Machine-learning estimates, not calculations

With ML-predicted r²SCAN+rVV10, we obtain for Pm-3m ThRh3(100) grown on Im-3m Ra(100) a work of separation per unit area of 2.54 J/m².

Calculations on Pca2_1 HfO2(100) grown on Pnma Sr3GeO(010) with ML-predicted r²SCAN+rVV10 yield a work of separation per unit area of 1.76 J/m².

Calculations on P21/c MoO2(010) on P-3m1 BaMg2Sb2(0001) with ML-predicted r²SCAN+rVV10 (remark: this method failed a lab check: work of separation) yield a work of separation per unit area of 1.02 J/m².

With ML-predicted r²SCAN+rVV10, we obtain for I4/mcm Mo5Si3(110) on Im-3m V(110) a work of separation per unit area of 5.02 J/m².